compound & symmetry & theory & electron polaron binding energy [meV] \\
\hline
HfSb4O8 & Fm-3m & ML-r²SCAN & 155 \\
CaSr2Hf2O7 & P21/c & ML-r²SCAN & 191 \\